Estimated by a model fitted to DFT

1. trigonal Ge2As2Te5(0001) with a rhombohedral KSmS2(0001) overlayer: ML-predicted r2SCAN+rVV10 work of separation 0.29 J/m²
2. I4/mmm Bi2O2Te(103) on C2/m BaBiO3(10-1): ML-predicted r2SCAN+rVV10 work of separation 1.13 J/m²
3. Pm-3m YbPd(110) on I4/mcm CuAl2(110): ML-predicted r2SCAN+rVV10 work of separation 2.46 J/m²
4. Pd(111) on top of GaN(10−10) (wurtzite structure): ML-predicted r2SCAN+rVV10 (remark: this method failed its lab check) work of separation 2.37 J/m²